Machine-learning estimates, not calculations

Within estimated r2SCAN+rVV10, orthorhombic Ta₅B₆(010) deposited on rhombohedral Bi(0001) is found to have an interface separation energy of 1.14 J m⁻².

bcc Cs(100) deposited on tetragonal WB(001) was studied in estimated r2SCAN+rVV10, where its interface separation energy equals 0.89 J m⁻².

cubic TaIr₃(100) deposited on hexagonal AuSn(0001) was studied in estimated r2SCAN+rVV10, where its interface separation energy equals 3.61 J m⁻².

cubic Yb(100) deposited on rhombohedral Zr₃O(101̄1) was studied in estimated r2SCAN+rVV10, where its interface separation energy equals 1.79 J m⁻².

cubic Mo₃Ga(111) deposited on rhombohedral BaSiF₆(112̄0) was studied in estimated r2SCAN+rVV10 (remark: this method failed a lab check: work of separation), where its interface separation energy equals 0.59 J m⁻².

P4/mmm TiAl(101) on Pm-3m PdCu3(100) was studied in estimated r2SCAN+rVV10, where its interface separation energy equals 3.79 J m⁻².

Within estimated r2SCAN+rVV10, Cu3Au-type HfIr₃(100) deposited on tetragonal Sr₃Ti₂O₇(001) (remark: this method failed a lab check: work of separation) is found to have an interface separation energy of 2.46 J m⁻².

Within estimated r2SCAN+rVV10, a film of Ca(001) on Ti-terminated Ti₂SC(0001) (remark: this method has passed no lab check, and failed one on pairs that react) is found to have a work of interfacial separation per unit area of 1.88 J m⁻².

Within estimated r2SCAN+rVV10, H-phase Ti₂AlN(101̄0) deposited on orthorhombic BaPd(010) is found to have an interface separation energy of 1.17 J m⁻².

Within estimated r2SCAN+rVV10, rhombohedral Y₆WO₁₂(112̄0) deposited on rhombohedral RbHoO₂(101̄4) is found to have an interface separation energy of 1.11 J m⁻².

Within estimated r2SCAN+rVV10, Pm-3m BaMoO3(110) on P-3m1 CaCd2P2(10-11) (remark: this method failed a lab check: work of separation) is found to have an interface separation energy of 0.74 J m⁻².

Within estimated r2SCAN+rVV10, R-3c LaCuO3(01-12) on P42/nmc HfO2(100) (remark: this method failed a lab check: work of separation) is found to have an interface separation energy of 1.7 J m⁻².

P63/mmc Mg(0001) on I4/mmm Ca4P2O(001) was studied in estimated r2SCAN+rVV10 (remark: this method failed a lab check: work of separation), where its interface separation energy equals 0.71 J m⁻².

hexagonal Nb₃S₄(112̄0) deposited on full-Heusler Co₂FeSi(111) was studied in estimated r2SCAN+rVV10, where its interface separation energy equals 2.2 J m⁻².

Within estimated r2SCAN+rVV10, hexagonal YCu₅(112̄1) deposited on ε-Ni₃N(101̄1) is found to have an interface separation energy of 3.83 J m⁻².

P-62m Pd2Si(10-10) on Cmcm ZrSi(111) was studied in estimated r2SCAN+rVV10, where its interface separation energy equals 2.99 J m⁻².

Within estimated r2SCAN+rVV10, face-centered cubic Au(111) deposited on monoclinic HfZrO₄(001) [ferroelectric hafnia (100)] (remark: this method failed a lab check: work of separation) is found to have an interface separation energy of 0.77 J m⁻².

Within estimated r2SCAN+rVV10, antifluorite K₂S(111) deposited on quartz-type AlAsO₄(0001) is found to have an interface separation energy of 1.05 J m⁻².

orthorhombic CaH₂(001) deposited on CaFe2O4-type SrY₂O₄(100) was studied in estimated r2SCAN+rVV10, where its interface separation energy equals 1.23 J m⁻².

cubic GaP(110) deposited on cubic Cu₃TaSe₄(110) was studied in estimated r2SCAN+rVV10, where its interface separation energy equals 0.85 J m⁻².

P63/mmc Zr2InN(0001) on P63/mmc TaS2(0001) was studied in estimated r2SCAN+rVV10, where its interface separation energy equals 4.2 J m⁻².

Within estimated r2SCAN+rVV10, cubic ScS(100) deposited on cubic perovskite SrMnO₃(110) (remark: this method failed a lab check: work of separation) is found to have an interface separation energy of 2.04 J m⁻².

Within estimated r2SCAN+rVV10, a film of Ag(111) on rutile-structured GeO₂(110) (remark: this method failed a lab check: a work of adhesion's change between two substrates) is found to have a work of interfacial separation per unit area of 0.86 J m⁻².

tetragonal HfH₂(101) deposited on tetragonal ZnGeP₂(100) was studied in estimated r2SCAN+rVV10 (remark: this method failed a lab check: work of separation), where its interface separation energy equals 1.73 J m⁻².